Approximate values from a learned model for materials that may not exist.

Calculations on CaHf₇S₁₂ (Cmcm) with ML-r²SCAN (remark: without LO-TO splitting) yield a highest zone-center phonon frequency of 378 cm⁻¹.
Calculations on nickel niobate (NiNb₂O₆) (P4₂/mnm) with ML-PBEsol+U (remark: without LO-TO splitting) yield a highest zone-center phonon frequency of 847 cm⁻¹.